Machine-learning estimates, not calculations

Hf0.5Zr0.5O2 in hafnia's polar orthorhombic form, with Hf and Zr in alternate (001) planes, 1NN complex of Na on the Hf sublattice with substitutional La on the Hf site / ML-predicted HSE06 (remark: shallow levels aren't counted) / transition level above valence band (-1/-2) 1.28 eV